Estimated by a model fitted to DFT

estimated r2SCAN+rVV10 predicts that Ccce AuSn4(010) on Pnma GeS(100) (remark: this method failed a lab check: work of separation) has a work of separation of 0.43 J/m².

estimated r2SCAN+rVV10 predicts that I4/mmm Pt2Si(101) on P63/mmc Ti(0001) has a work of separation of 4.29 J/m².

estimated r2SCAN+rVV10 predicts that a nickel monoaluminide (110)/barium orthovanadate (011̄2) junction (remark: this method failed a lab check: work of separation) has a work of separation of 0.69 J/m².

estimated r2SCAN+rVV10 gives a Pt₆Si₅ (001)/nickel arsenide (101̄1) junction a work of separation of 2.71 J/m².

estimated r2SCAN+rVV10 gives P-43m Cu3TaTe4(100) on Ibam SiSe2(110) a work of separation of 0.34 J/m².

estimated r2SCAN+rVV10 gives a ScPd₃ (100)/nickel monoboride (010) junction a work of separation of 3.33 J/m².

estimated r2SCAN+rVV10 predicts that an aluminum nitride (112̄0)/Sr₂Sn (100) junction has a work of separation of 1.02 J/m².

estimated r2SCAN+rVV10 predicts that a manganese arsenide (101̄1)/CaMg₂As₂ (0001) junction (remark: this method failed a lab check: work of separation) has a work of separation of 1.09 J/m².

estimated r2SCAN+rVV10 gives barium tungstate (001) with a rhenium (0001) overlayer (remark: this method failed a lab check: a work of adhesion's change between two substrates) a work of separation of 0.77 J/m².

estimated r2SCAN+rVV10 gives a thorium monoselenide (100)/arsenic triselenide (010) junction (remark: this method failed a lab check: work of separation) a work of separation of 1.66 J/m².

estimated r2SCAN+rVV10 predicts that a strontium telluride (100)/barium iodide (100) junction has a work of separation of 0.37 J/m².

estimated r2SCAN+rVV10 gives a Pd₂Ge (112̄1)/PdHg (101) junction a work of separation of 2.51 J/m².